Rough figures, taken from calculations and perturbed at random

{"compound": "monoclinic hafnium(IV) oxide", "space_group": "P21/c", "system": "lanthanum-for-hafnium substitution paired with a zirconium-for-hafnium substitution (La_Hf–Zr_Hf)", "method": "approximate DFT-HSE06", "pairing energy (La_Hf^{-} + Zr_Hf^{0} → (La_Hf–Zr_Hf)^{-}, positive if bound) [eV]": 0.11}